Estimates for ideal, clean interfaces

Q: What does surrogate r²SCAN+rVV10 give for hexagonal NbN (10-10)/monoclinic Ta2O5 (110) (remark: this method failed a lab check: work of separation)?
A: The work of separation is 1.05 J m-2.

Task: estimate the surrogate r²SCAN+rVV10 result for tetragonal MoSi2 (101)/tetragonal WSi2 (101).
Answer: work of separation 5.43 J m-2

Q: What does surrogate r²SCAN+rVV10 give for orthorhombic Y3Ge5 (010)/tetragonal TaO2 (110)?
A: The work of separation is 2.02 J m-2.

Q: What does surrogate r²SCAN+rVV10 give for hexagonal NbB2 (0001)/hexagonal Tb (0001)?
A: The work of separation is 4.33 J m-2.

Q: What does surrogate r²SCAN+rVV10 give for P-3m1 TiSe2(0001) on R-3m KErS2(0001) (remark: this method failed a lab check: work of separation)?
A: The work of separation is 0.33 J m-2.

Task: estimate the surrogate r²SCAN+rVV10 result for the interface between Ti (0001) and OsO2 (110) (remark: this method has passed no lab check, and failed one on pairs that react).
Answer: work of separation 6.44 J m-2

Q: What does surrogate r²SCAN+rVV10 give for perovskite Ti3AlN (110)/cubic YIr2 (100)?
A: The work of separation is 4.49 J m-2.

Q: What does surrogate r²SCAN+rVV10 give for tetragonal Zr3GeO8 (103)/orthorhombic TlAgTe (001)?
A: The work of separation is 0.9 J m-2.